Output of a DFT surrogate for possibly hypothetical materials

* HfCu<sub>2</sub>BaS<sub>4</sub> (space group I222): ML-r2SCAN meta-GGA (remark: without LO-TO splitting) ω<sub>max</sub>(Γ) 375 1/cm
* WCr<sub>2</sub>CuO<sub>6</sub> (space group P2<sub>1</sub>/c): ML-r2SCAN meta-GGA (remark: without LO-TO splitting) ω<sub>max</sub>(Γ) 773 1/cm
* Ag<sub>2</sub>Ge<sub>2</sub>S<sub>5</sub> (space group C2/c): ML-r2SCAN+rVV10 (remark: without LO-TO splitting) ω<sub>max</sub>(Γ) 430 1/cm
* IrLu<sub>2</sub>LiO<sub>6</sub> (space group P2<sub>1</sub>/c): ML-r2SCAN meta-GGA (remark: without LO-TO splitting) ω<sub>max</sub>(Γ) 699 1/cm
* Pb<sub>2</sub>S (space group Pnnm): ML-r2SCAN meta-GGA (remark: without LO-TO splitting) ω<sub>max</sub>(Γ) 225 1/cm
* Ag<sub>4</sub>Al<sub>4</sub>Li<sub>6</sub>B<sub>6</sub>Te<sub>10</sub>S<sub>15</sub> (space group C2/c): ML-r2SCAN meta-GGA (remark: without LO-TO splitting) ω<sub>max</sub>(Γ) 877 1/cm
* Rb2TiCrGa14Co3 (space group P63/mmc): ML-r2SCAN meta-GGA (remark: without LO-TO splitting) ω<sub>max</sub>(Γ) 330 1/cm
* CuAc<sub>2</sub>SbTe<sub>5</sub> (space group Pnma): ML-r2SCAN meta-GGA (remark: without LO-TO splitting) ω<sub>max</sub>(Γ) 178 1/cm
* UCuRa<sub>2</sub>O<sub>6</sub> (space group I4/m): ML-r2SCAN meta-GGA (remark: without LO-TO splitting) ω<sub>max</sub>(Γ) 714 1/cm
* TaAlCaSrO<sub>6</sub> (space group F-43m): ML-r2SCAN meta-GGA (remark: without LO-TO splitting) ω<sub>max</sub>(Γ) 888 1/cm
* Al<sub>2</sub>AsPS<sub>8</sub> (space group I2<sub>1</sub>2<sub>1</sub>2<sub>1</sub>): ML-r2SCAN+rVV10 (remark: without LO-TO splitting) ω<sub>max</sub>(Γ) 574 1/cm
* Er<sub>2</sub>TeO<sub>6</sub> (space group P4<sub>2</sub>/mnm): ML-r2SCAN meta-GGA (remark: without LO-TO splitting) ω<sub>max</sub>(Γ) 768 1/cm
* WCuCa<sub>2</sub>O<sub>6</sub> (space group I4/m): ML-r2SCAN meta-GGA (remark: without LO-TO splitting) ω<sub>max</sub>(Γ) 838 1/cm
* CuAgS (space group Pnma): ML-r2SCAN meta-GGA (remark: without LO-TO splitting) ω<sub>max</sub>(Γ) 343 1/cm
* VRb<sub>2</sub>OF<sub>5</sub> (space group Imm2): ML-r2SCAN+U (remark: without LO-TO splitting) ω<sub>max</sub>(Γ) 1065 1/cm
* V2ZnSi64NiB2 (space group Immm): ML-r2SCAN meta-GGA (remark: without LO-TO splitting) ω<sub>max</sub>(Γ) 556 1/cm